Estimates, from a fitted model

Columns: ML-estimated band-gap energy [electron volts]; ML-estimated bulk modulus [GPa]; ML-estimated average atomic volume [Å³/atom]; ML-estimated thermal conductivity [W/(m K)]; ML-estimated static dielectric constant
Ga3As2P is 1.83 79 22 16.4 12.4
KScSnO4 is 4.45 106 14.2 3.97 11.8
Ga2ZnPbS5 is 2.71 44.2 22 1.15 17.1
Cs3LuV2O8 is 3.62 44.6 18.9 1.51 11.0
Sr2FePO6 is 2.29 149 11.9 4.16 17.9
Ca2CdPb2Te2O11 is 3.19 106 13.6 1.25 25.7
CsBiO2 is 2.90 24.2 24 1.10 13.1
YScSi3O9 is 6.79 153 12.2 5.5 8.0
AgSb(PSe3)2 is 1.67 28.9 25 1.20 18.9
Ba3IO10P3 is 5.81 56 17.3 1.67 8.3
RbAs3S5 [R-3m] is 2.14 17.5 26 1.00 16.1
Ba3Fe2N4 is 0.31 60 19.6 3.34 23.0
Si0.09Ge0.91 is 0.81 77 22 13.4 15.5
Ga0.98In0.02N is 3.18 197 11.6 69 9.8
GaSb0.75Ta3.25O8 is 1.87 159 13.0 2.17 31.5
La2MoSe3O12 is 3.64 57 14.4 1.45 14.2
CeInO3 is 2.69 155 14.0 4.10 21.2
BaSrCdSb2 is 0.77 34.9 35 0.86 17.7
LiHSO3 is 6.97 21.5 11.5 1.62 5.2
Li4In4Ge2OsO14 is 2.68 120 11.3 3.26 12.4
Al7P3As4 is 2.14 81 22 30.3 10.1
La3GaCuS7 is 2.46 64 23 1.13 14.6
Gd2GeC2Br10 is 3.57 17.4 31 1.02 6.7
Y5AlS8.73Se0.27 is 2.77 76 22 1.48 14.5